Rough figures, taken from calculations and perturbed at random

Calculations on the strontium-strontium pair (SrHf–SrHf) in monoclinic HfO$_2$ (space group P2$_1$/c, no. 14) with approximate HSE06 (remark: the host may rearrange around Sr_Hf–Sr_Hf(+1); a lower state of Sr_Hf–Sr_Hf(+1) may be missing; the host may rearrange around Sr_Hf–Sr_Hf(0)) yield a donor level (+/0) above E$_v$ of 0.44 eV. With approximate HSE06, we obtain for Ge on Zr's site next to Ti on Zr's site in monoclinic ZrO2 (space group P21/c) a triple acceptor level (2-/3-) above E$_v$ of 4.54 eV. Calculations on the boron-carbon pair (BSi–CSi) in alpha-quartz SiO$_2$ with approximate HSE06 (remark: the host may rearrange around B_Si–C_Si(+1)) yield a donor level (+/0) above E$_v$ of 0.62 eV. Calculations on the aluminum-carbon pair (AlGa–CN) in wurtzite GaN (space group P6$_3$mc, no. 186) with approximate HSE06 yield an acceptor level (0/-) above E$_v$ of 0.86 eV.